ML-DFT-HSE06 predicts that K2AuCrF6 (Fm-3m) has a largest local moment of 2.51 μ_B. ML-DFT-r2SCAN predicts that lead tetrachloride (PbCl4) (P-1) (calculated at 300 K) has a heat-capacity-weighted relative anharmonic linewidth (% of phonon frequency) of 6.96. ML-DFT-r2SCAN gives TaNb3Cu8O12 (Pm-3) a vibrational Helmholtz energy A_vib at 200 K of 41.3 meV/atom. ML-r2SCAN+rVV10 predicts that K2(NH3)4SO4 (P-421c) has a band gap pressure coefficient of 159 meV/GPa.